Estimates, from a fitted model

For each compound: ML-estimated volume per atom [Å³]; ML-estimated linear thermal expansivity [×10⁻⁶ K⁻¹]; ML-estimated polycrystalline shear modulus [gigapascals]; ML-estimated bulk modulus [GPa]
Sb0.9N0.1: 27.7, 13.3, 24.4, 43.1
SrCo2: 18.01, 15.3, 25.3, 74
CuHgSe0.97S0.03Cl: 23.7, 15.6, 12.7, 39.0
Sr2SnSe3Cl2: 27.6, 18.9, 16.7, 33.0
intermetallic Ba2Pd: 40.8, 22.7, 7.0, 17.9
NaH5C3SeN2O4: 10.92, 26.2, 9.6, 18.3
Sr2GeSe2S2: 26.8, 14.5, 19.4, 37.0
lead silver selenide (Pb0.58Ag0.42Se): 25.6, 19.6, 19.0, 55
cesium magnesium bromide (Cs2MgBr6): 34.8, 38.7, 5.8, 11.5
I5HFOS [P2_1/c, no. 14]: 30.5, 34.8, 4.39, 9.7
ZrN0.522Se0.348: 15.53, 8.8, 91, 168
potassium lutetium iron oxide (K2Lu2Fe2O7): 14.17, 11.0, 45.5, 102
Ba0.25Sn0.75TeWO5F2 [P2_1/c, no. 14]: 15.54, 13.5, 21.9, 37.1
RbEuAs4O12 [P21]: 14.71, 10.5, 27.9, 52
Cr3HSe4Br2: 21.2, 16.0, 17.3, 27.6
Ni2SeCl2O3: 15.83, 17.7, 24.8, 42.1
rubidium silver sulfide (RbAgS): 27.3, 27.8, 12.2, 25.9
KBC6H3F5: 12.27, 35.5, 5.8, 11.5
Ba2NCl: 27.5, 17.0, 20.4, 43.2
intermetallic Fe2MoGa12: 16.59, 14.7, 61, 96
potassium samarium cobalt sulfide (KSmCoS3): 24.3, 17.6, 17.8, 34.7
intermetallic La5Rh4: 25.1, 12.1, 18.8, 62
Hg2AsO2: 18.60, 20.4, 15.7, 41.3
K8Si11O26: 14.88, 16.2, 30.0, 53
Yb7GaGe12Pt4: 19.65, 13.7, 36.9, 101
TiH4S2O10: 10.66, 18.6, 20.5, 29.0
Ce3SSb5: 27.8, 14.8, 34.2, 65
silver bromide (AgBr2) [Pbca, no. 61]: 27.6, 27.0, 7.2, 23.0
potassium tantalum selenide (K5Ta5Se12): 25.0, 17.7, 22.1, 46.5
Li2K3Y5F20: 13.64, 16.3, 28.6, 66
InSeBr: 30.2, 20.8, 10.3, 19.9
KMnC3N3O: 17.54, 17.0, 12.0, 26.7